Within ML-r²SCAN, KZr3O6F (R-3) (at 300 K) is found to have an isotopically pure lattice thermal conductivity of 4 W m⁻¹ K⁻¹. Ta3Co on amorphous HfO2 was studied in ML-r²SCAN (remark: a learned potential made the glass; this method failed a lab check), where its effective workfunction Φ_eff equals 3.8 eV.